Machine-learning estimates, not calculations

| Compound | System | Method | Migration energy [eV] |
|---|---|---|---|
| 3C-SiC | Mn in interstitial configuration in charge state 0 | ML-predicted HSE06 | 2.11 |